Estimated by a model fitted to DFT

| Formula | Method | Remark | Work of separation [J/m²] |
|---|---|---|---|
| trigonal PtTe2(0001)/tetragonal BiOI(001) | ML-estimated r²SCAN+rVV10 | this method failed a lab check: work of separation | 0.25 |
| Im-3m W(111) on I4/mmm La2BiO2(101) | ML-estimated r²SCAN+rVV10 | - | 2.52 |